A fitted model's guesses for real and hypothetical materials (not calculations).

Q: What does ML-r²SCAN+D3 give for a-Se-Sb-As (35 at.% Sb and 12 at.% As, balance Se) (remark: a learned potential made the glass)?
A: The energy of formation is -0.1 eV atom⁻¹.

Task: estimate the ML-r²SCAN result for Cs2AcZn2BiF12 [C2/c].
Answer: effective mass of holes 4 m_e

Q: What does ML-r²SCAN+rVV10 with HSE06 band edges give for the interface between titanium nitride (001) and zinc blende-structured boron nitride (110)?
A: The n-type SBH is 1.8 eV.

Task: estimate the ML-r²SCAN result for Pd3BiNiV3O13 [P31].
Answer: bulk elastic modulus 109 GPa

Q: What does ML-r²SCAN give for the K_Dy + Dy_K antisite pair in KDy3S4 [P63/mmc] (charge: 0)?
A: The ΔE for site exchange of a nearby atom pair is 1.7 eV.

Task: estimate the ML-r²SCAN result for Rb2NiP2 [Cmcm] (remark: without LO-TO splitting).
Answer: highest phonon wavenumber at q = 0 (without LO–TO splitting) 517 cm-1

Q: What does ML-r²SCAN+rVV10 with HSE06 band edges give for the cubic platinum(100)/hexagonal molybdenum disulfide (0001) interface, lattice match 2 (remark: this method failed a lab check)?
A: The n-type SBH is 0.8 eV.

Q: What does ML-r²SCAN+U+rVV10 give for Ag2ZnI4 [P-42m]?
A: The electron effective mass is 0.25 m_e.